Estimates, from a fitted model

Columns: ML-estimated Debye temperature [kelvins]; ML-estimated highest zone-centre phonon frequency [cm⁻¹]; ML-estimated incompressibility [gigapascals]; ML-estimated Young's modulus [GPa]
Ni0.3Co0.7S2, 450 429 100 150
Sb1 Zr3, 210 242 100 130
As6 Ir20 La3, 250 268 210 220
Ba0.5Sr0.5O, 340 273 80 120
Co1 Mg3, 400 314 59 79
Cu9 Ga1 La2 (P6/mmm, hexagonal), 280 237 90 100
Gd0.71Y0.29PtMg, 210 250 80 80
Ba2Er(AgO2)4, 280 593 100 100